Estimated by a model fitted to DFT

ThOSe(001) (P4/nmm)/La2O2Se(01-11) (P-3m1) was studied in ML-predicted r2SCAN+rVV10, where its work of separation equals 0.6 J/m².
Within ML-predicted r2SCAN+rVV10, TiB2(10-11) (P6/mmm)/Mo(111) (Im-3m) is found to have a work of separation of 4 J/m².
Within ML-predicted r2SCAN+rVV10, InN(0001)B (P63mc)/KSmS2(0001) (R-3m) is found to have a work of separation of 0.78 J/m².
TaN(100) (Fm-3m)/Li(100) (Im-3m) was studied in ML-predicted r2SCAN+rVV10, where its work of separation equals 1.62 J/m².
Within ML-predicted r2SCAN+rVV10, ZrRh3(111) (Pm-3m)/NbSb2(10-1) (C2/m) is found to have a work of separation of 2.63 J/m².
P3121 Se(10-10) on C2/c Nb2O5(001) was studied in ML-predicted r2SCAN+rVV10, where its work of separation equals 0.27 J/m².
Within ML-predicted r2SCAN+rVV10, TaN(100) (Fm-3m)/Tc(10-10) (P63/mmc) is found to have a work of separation of 3.69 J/m².
Within ML-predicted r2SCAN+rVV10, CoPt(001) (P4/mmm)/KSmS2(0001) (R-3m) (remark: this method failed a lab check: work of separation) is found to have a work of separation of 0.45 J/m².
Within ML-predicted r2SCAN+rVV10, C2/m Nb6C5(021) on Pm-3m ScPt(110) is found to have a work of separation of 3.1 J/m².
Within ML-predicted r2SCAN+rVV10, Cs2Se3(010) (Cmc21)/CaZrO3(010) (Pnma) is found to have a work of separation of 0.56 J/m².
Within ML-predicted r2SCAN+rVV10, Pm-3m Ca3BiN(110) on P3121 GeO2(01-11) is found to have a work of separation of 2.43 J/m².
Within ML-predicted r2SCAN+rVV10, P-3m1 Ti2O(0001) on Pca21 ZrO2(110) (remark: this method failed a lab check: work of separation) is found to have a work of separation of 3.07 J/m².
Within ML-predicted r2SCAN+rVV10, Fd-3m ZrMo2(110) on Fd-3m LaRu2(100) is found to have a work of separation of 4.55 J/m².
B13C2(01-15) (R-3m)/Ta2C(01-11) (P-3m1) was studied in ML-predicted r2SCAN+rVV10, where its work of separation equals 3.9 J/m².
Ti5Al2C3(0001) (R-3m)/TbMg(110) (Pm-3m) was studied in ML-predicted r2SCAN+rVV10, where its work of separation equals 2.7 J/m².
Fm-3m Cu(110) on F-43m HoNiSb(110) was studied in ML-predicted r2SCAN+rVV10 (remark: this method failed a lab check: work of separation), where its work of separation equals 2.59 J/m².